Estimated by a model fitted to DFT

At the surrogate HSE06 level, the Hf_Al-K_Al complex in sapphire (Al2O3) (remark: shallow levels aren't counted) shows a transition level above valence band (+2/+1) of 0.29 eV.

At the ML-r2SCAN level, the 0 state of vacancy-mediated Fe_Si (V_Si partner) in SiC (3C) shows a migration energy of 4.95 eV.

At the estimated HSE06 level, the Sn_Hf-K_i complex in monoclinic HfO2 (space group P21/c) (remark: shallow levels aren't counted) shows a location of ε(+1/-1) above the valence band edge of 4.25 eV.

At the ML-HSE06 level, Al replacing a Ga atom next to a Cu interstitial in monoclinic Ga2O3 shows a binding energy of the neutral pair of 0.04 eV.